Estimated by a model fitted to DFT

Pm-3m LaZn(111) on Fd-3m Ge(111) / ML-estimated r2SCAN+rVV10 (remark: this method failed a lab check: work of separation) / work of separation: 2.27 J/m²
cubic Pd(111)/cubic LuMg(110) / ML-estimated r2SCAN+rVV10 / work of separation: 4.61 J/m²
hexagonal PbI$_2$(0001) [4H polytype]/cubic AlAs(111)A / ML-estimated r2SCAN+rVV10 / work of separation: 0.48 J/m²
cubic Pb(111)/cubic Li(100) / ML-estimated r2SCAN+rVV10 / work of separation: 1.31 J/m²
orthorhombic Ag$_2$SO$_4$(111)/hexagonal Si$_3$N$_4$(11-20) / ML-estimated r2SCAN+rVV10 / work of separation: 1.41 J/m²
cubic Co$_2$MnAl(100)/hexagonal Hf(10-10) / ML-estimated r2SCAN+rVV10 / work of separation: 4.42 J/m²
cubic ZrW$_2$(110)/orthorhombic La$_2$TiO$_5$(001) / ML-estimated r2SCAN+rVV10 (remark: this method failed a lab check: work of separation) / work of separation: 2.35 J/m²
Cd(0001)/Mo$_2$B(101) interface / ML-estimated r2SCAN+rVV10 (remark: this method has passed no lab check, and failed one on pairs that react) / work of separation: 2.4 J/m²
cubic Na$_2$Se(110)/cubic LaAlO$_3$(110) / ML-estimated r2SCAN+rVV10 / work of separation: 0.66 J/m²
Fm-3m Rh2P(110) on P213 CoSi(110) / ML-estimated r2SCAN+rVV10 / work of separation: 2.95 J/m²
tetragonal MnIr(110)/rhombohedral Bi$_4$Se$_3$(0001) / ML-estimated r2SCAN+rVV10 / work of separation: 1.54 J/m²
C2/m NbAs2(001) on P42/mnm SnO2(110) / ML-estimated r2SCAN+rVV10 (remark: this method failed a lab check: work of separation) / work of separation: 2.12 J/m²
cubic MgCu$_2$(110)/tetragonal Sr$_4$As$_2$O(001) / ML-estimated r2SCAN+rVV10 (remark: this method failed a lab check: work of separation) / work of separation: 1.46 J/m²
orthorhombic WP$_2$(010)/tetragonal IrO$_2$(110) / ML-estimated r2SCAN+rVV10 / work of separation: 1.99 J/m²
orthorhombic InOF(101)/tetragonal PrOI(001) / ML-estimated r2SCAN+rVV10 / work of separation: 0.36 J/m²
tetragonal Pt$_2$Si(100)/orthorhombic Ba$_3$P$_4$(110) / ML-estimated r2SCAN+rVV10 (remark: this method failed a lab check: work of separation) / work of separation: 1.7 J/m²